Properties of MgICl
ML-estimated thermal conductivity: 0.88 W m⁻¹ K⁻¹
As discussed, the ML-estimated thermal conductivity λ of Sn$_{0.84}$Mn$_{0.16}$O$_{2}$ (tin manganese oxide) is 15.6 W/(m K).
Slide 4: Zn$_{0.97}$Be$_{0.03}$Se (zinc beryllium selenide) (F$\bar{4}$3m, No. 216) at a glance
ML-estimated thermal conductivity: 0.053 W/(cm K)
Q: What is the ML-estimated thermal conductivity of Hf$_{6}$P$_{3}$W$_{2}$N$_{6}$?
A: 9 W/(m K).
For comparison, BeAl$_{1.99}$Cr$_{0.01}$O$_{4}$ (beryllium aluminum chromium oxide) has an ML-estimated thermal conductivity κ of 42.1 W m⁻¹ K⁻¹.
Summary
BeHN
ML-estimated total thermal conductivity: 20.3 W/(m K)
Under ambient conditions, Cd$_{2}$Fe intermetallic has an ML-estimated total thermal conductivity of 28.3 W/(m K).
Likewise, Cd2Ge0.43C0.57 possesses an ML-estimated thermal conductivity of 3.00 W m⁻¹ K⁻¹.